Compound, Space group, System, Theory, Remark, Result
SrH2, Pnma, "(100) surface, from the bulk band edges", ML-DFT (r2SCAN), -, valence band maximum below the vacuum level 5.44 eV
"P-3m1 La2O2Se(0001) on P213 ZrOS(100), fit 2", -, -, ML-r2SCAN+rVV10 with HSE06 band edges, -, valence band discontinuity ΔE_v (positive if higher in La2O2Se) 0.26 eV
Hf3ZrPd2O, No. 227, -, ML-DFT (r2SCAN), -, predicted E_gap 0.00 eV
NbVIr, C2/c, -, ML-DFT (PBEsol), -, formation energy from the elements -0.47 eV atom⁻¹
Pnma Sb2Se3(100) on R-3m MgB9N(0001), -, -, ML-r2SCAN+rVV10 with HSE06 band edges, -, valence band discontinuity ΔE_v (positive if higher in Sb2Se3) 0.08 eV
CsKCuPO4, P21/c, O vacancy, ML-DD-RSH-CAM, further charges may be stable, E(+/0) - E_VBM 2.65 eV
BaCo2Cu3Sb2O14, No. 2, -, ML-r2SCAN+U, -, bulk elastic modulus 114 GPa
Ge (001)–Ca5Ag3 interface, -, -, ML-r2SCAN with HSE06 band edges, this method failed a lab check, E_c − E_F at the interface 0.27 eV